Surrogate-model predictions

cubic Co2MnSi (111) on a hexagonal WSe2 (0001) substrate by ML-estimated r2SCAN+rVV10 (remark: this method failed a lab check: work of separation) → work of separation per unit area 1.08 J/m^2
monoclinic ZnV2O6 (001) on an orthorhombic Cu2CdGeS4 (010) substrate by ML-estimated r2SCAN+rVV10 → work of separation per unit area 0.27 J/m^2
cubic CaO (100) on a rhombohedral ScBO3 (10-14) substrate by ML-estimated r2SCAN+rVV10 → work of separation per unit area 0.69 J/m^2
Fm-3m PtIn2(111) on Fm-3m Cu(100) by ML-estimated r2SCAN+rVV10 → work of separation per unit area 2.08 J/m^2
Cr(110) on NaTaO3(010) (orthorhombic perovskite structure) by ML-estimated r2SCAN+rVV10 (remark: this method failed a lab check: a work of adhesion's change between two substrates) → interface separation energy 0.79 J/m^2
CrB-type NiB (111) on a tetragonal ThOSe (001) substrate by ML-estimated r2SCAN+rVV10 (remark: this method failed a lab check: work of separation) → work of separation per unit area 0.53 J/m^2
VC (110) covered by Y (0001) by ML-estimated r2SCAN+rVV10 (remark: this method has passed no lab check, and failed one on pairs that react) → interface separation energy 4.43 J/m^2
cubic MgPd (100) on a hexagonal Nb4AlC3 (0001) substrate by ML-estimated r2SCAN+rVV10 → work of separation per unit area 3.82 J/m^2
I4/mcm Hf2Si(211) on C2/m Nb6C5(110) by ML-estimated r2SCAN+rVV10 → work of separation per unit area 4.18 J/m^2
LiTaO3 (10−10) covered by Cu3Au (111) by ML-estimated r2SCAN+rVV10 (remark: this method failed a lab check: a work of adhesion's change between two substrates) → interface separation energy 0.85 J/m^2
P63/mmc La(0001) on P63/mmc ScAl3C3(0001) by ML-estimated r2SCAN+rVV10 (remark: this method failed a lab check: work of separation) → work of separation per unit area 2.52 J/m^2
Fm-3m ThN(100) on P6/mmm ThNi2(10-11) by ML-estimated r2SCAN+rVV10 → work of separation per unit area 2.33 J/m^2